Machine-learning estimates, not calculations

| Compound | Functional | Interfacial work of separation [J/m^2] |
|---|---|---|
| tetragonal molybdenum disilicide (001) deposited on hexagonal tantalum digermanide (0001) | estimated r2SCAN+rVV10 | 2.79 |
| P4/mmm Sr2Nb5O9(001) on Fm-3m LuS(100) | estimated r2SCAN+rVV10 | 1.68 |
| orthorhombic platinum digermanide (010) deposited on cubic rhodium silicide (100) | estimated r2SCAN+rVV10 | 2.01 |
| orthorhombic ditungsten carbide (101) deposited on hexagonal Zr₃Al₃C₅(0001) | estimated r2SCAN+rVV10 | 3.51 |